ML estimates.

rhombohedral Sb(0001) on cubic SrS(100), lattice match 2 by ML-r²SCAN+rVV10 (remark: this method failed a lab check) → work per unit area to separate the interface into two free surfaces 0.32 J m-2
L12 HfIr₃(110) on double perovskite Ca₃WO₆(010) by ML-r²SCAN+rVV10 (remark: this method failed a lab check) → work per unit area to separate the interface into two free surfaces 2.20 J m-2